formula & method & remark & Vth change [V] \\
\hline
a-SiO2/a-HfO2 heterostructure with a ternary oxide interlayer of 75 cation% W and 25 cation% V & ML-r2SCAN meta-GGA & a learned potential made the glass; this method failed a lab check; the HfO2 is largely crystalline & -0.213 \\
amorphous SiO2/HfO2 with an oxide layer of 75% Ga and 25% Ti & ML-r2SCAN meta-GGA & a learned potential made the glass; this method failed a lab check; the HfO2 is largely crystalline & 0.108 \\
a-SiO2/a-HfO2 heterostructure with a ternary oxide interlayer of 75 cation% Zr and 25 cation% Ga & ML-r2SCAN meta-GGA & a learned potential made the glass; this method failed a lab check; the HfO2 is largely crystalline & -0.048 \\
a-SiO2/a-HfO2 heterostructure with a ternary oxide interlayer of 50 cation% Tb and 50 cation% Sn & ML-r2SCAN meta-GGA & a learned potential made the glass; this method failed a lab check; the HfO2 is largely crystalline & -0.215 \\
a-SiO2/a-HfO2 heterostructure with a ternary oxide interlayer of 50 cation% Pb and 50 cation% Zr & ML-r2SCAN meta-GGA & a learned potential made the glass; this method failed a lab check; the HfO2 is largely crystalline & -0.528 \\
a-SiO2/a-HfO2 heterostructure with a ternary oxide interlayer of 75 cation% Rb and 25 cation% Mo & ML-r2SCAN meta-GGA & a learned potential made the glass; this method failed a lab check; the HfO2 is largely crystalline & -1.651 \\
a-SiO2/a-HfO2 heterostructure with a ternary oxide interlayer of 75 cation% Lu and 25 cation% V & ML-r2SCAN meta-GGA & a learned potential made the glass; this method failed a lab check; the HfO2 is largely crystalline & -0.171 \\
a-SiO2/a-HfO2 heterostructure with a ternary oxide interlayer of 50 cation% Be and 50 cation% Nb & ML-r2SCAN meta-GGA & a learned potential made the glass; this method failed a lab check; the HfO2 is largely crystalline & -0.029 \\
amorphous SiO2/HfO2 with an oxide layer of 75% Ra and 25% Zr & ML-r2SCAN meta-GGA & a learned potential made the glass; this method failed a lab check; the HfO2 is largely crystalline & -0.923 \\
amorphous SiO2–HfO2 dielectric stack whose Al–C–O interlayer contains 3.6×10¹⁴ cations per square centimetre (50% Al and 50% C) & ML-r2SCAN meta-GGA & a learned potential made the glass; this method failed a lab check; the HfO2 is largely crystalline & -0.092 \\
a-SiO2/a-HfO2 heterostructure with a ternary oxide interlayer of 50 cation% Al and 50 cation% P & ML-r2SCAN meta-GGA & a learned potential made the glass; this method failed a lab check; the HfO2 is largely crystalline & -0.103 \\
a-SiO2/a-HfO2 heterostructure with a ternary oxide interlayer of 75 cation% Ge and 25 cation% Mo & ML-r2SCAN meta-GGA & a learned potential made the glass; this method failed a lab check; the HfO2 is largely crystalline & -0.145 \\
a-SiO2/a-HfO2 heterostructure with a ternary oxide interlayer of 50 cation% Po and 50 cation% Sc & ML-r2SCAN meta-GGA & a learned potential made the glass; this method failed a lab check; the HfO2 is largely crystalline & -0.685 \\
a-SiO2/a-HfO2 heterostructure with a ternary oxide interlayer of 75 cation% In and 25 cation% Cs & ML-r2SCAN meta-GGA & a learned potential made the glass; this method failed a lab check; the HfO2 is largely crystalline & -0.736 \\
amorphous SiO2/HfO2 with an oxide layer of 50% Ti and 50% Zr & ML-r2SCAN meta-GGA & a learned potential made the glass; this method failed a lab check; the HfO2 is largely crystalline & -0.059 \\
a-SiO2/a-HfO2 heterostructure with a ternary oxide interlayer of 50 cation% Mg and 50 cation% Sr & ML-r2SCAN meta-GGA & a learned potential made the glass; this method failed a lab check; the HfO2 is largely crystalline & -0.820 \\
a-SiO2/a-HfO2 heterostructure with a ternary oxide interlayer of 75 cation% Y and 25 cation% Al & ML-r2SCAN meta-GGA & a learned potential made the glass; this method failed a lab check; the HfO2 is largely crystalline & -0.288 \\
a-SiO2/a-HfO2 heterostructure with a ternary oxide interlayer of 50 cation% Gd and 50 cation% Pr & ML-r2SCAN meta-GGA & a learned potential made the glass; this method failed a lab check; the HfO2 is largely crystalline & -0.544 \\
amorphous SiO2/HfO2 with an oxide layer of 75% Sc and 25% Ti & ML-r2SCAN meta-GGA & a learned potential made the glass; this method failed a lab check; the HfO2 is largely crystalline & -0.080 \\
a-SiO2/a-HfO2 heterostructure with a ternary oxide interlayer of 75 cation% Nb and 25 cation% Ti & ML-r2SCAN meta-GGA & a learned potential made the glass; this method failed a lab check; the HfO2 is largely crystalline & -0.199 \\
a-SiO2/a-HfO2 heterostructure with a ternary oxide interlayer of 50 cation% Rb and 50 cation% Ta & ML-r2SCAN meta-GGA & a learned potential made the glass; this method failed a lab check; the HfO2 is largely crystalline & -1.183 \\
a-SiO2/a-HfO2 heterostructure with a ternary oxide interlayer of 75 cation% Gd and 25 cation% Sr & ML-r2SCAN meta-GGA & a learned potential made the glass; this method failed a lab check; the HfO2 is largely crystalline & -0.671 \\
amorphous SiO2/HfO2 with a dipole layer of Be oxide (10.9×10¹⁴ cations/cm²) & ML-r2SCAN meta-GGA & a learned potential made the glass; this method failed a lab check; the HfO2 is largely crystalline & 0.054 \\
a-SiO2/a-HfO2 heterostructure with a ternary oxide interlayer of 50 cation% Lu and 50 cation% Ta & ML-r2SCAN meta-GGA & a learned potential made the glass; this method failed a lab check; the HfO2 is largely crystalline & -0.075 \\
amorphous SiO2/HfO2 with an oxide layer of 75% B and 25% U & ML-r2SCAN meta-GGA & a learned potential made the glass; this method failed a lab check; the HfO2 is largely crystalline & -0.265 \\
a-SiO2/a-HfO2 heterostructure with a ternary oxide interlayer of 75 cation% B and 25 cation% Ca & ML-r2SCAN meta-GGA & a learned potential made the glass; this method failed a lab check; the HfO2 is largely crystalline & -0.463 \\
amorphous SiO2/HfO2 with an oxide layer of 75% Ac and 25% In & ML-r2SCAN meta-GGA & a learned potential made the glass; this method failed a lab check; the HfO2 is largely crystalline & -0.548 \\
a-SiO2/a-HfO2 heterostructure with a ternary oxide interlayer of 75 cation% Ca and 25 cation% Tm & ML-r2SCAN meta-GGA & a learned potential made the glass; this method failed a lab check; the HfO2 is largely crystalline & -0.739 \\
a-SiO2/a-HfO2 heterostructure with a ternary oxide interlayer of 75 cation% Ho and 25 cation% Mg & ML-r2SCAN meta-GGA & a learned potential made the glass; this method failed a lab check; the HfO2 is largely crystalline & -0.348 \\
a-SiO2/a-HfO2 heterostructure with a ternary oxide interlayer of 50 cation% Al and 50 cation% Ta & ML-r2SCAN meta-GGA & a learned potential made the glass; this method failed a lab check; the HfO2 is largely crystalline & 0.065 \\
amorphous SiO2/HfO2 with an oxide layer of P & ML-r2SCAN meta-GGA & a learned potential made the glass; this method failed a lab check; the HfO2 is largely crystalline & -0.478 \\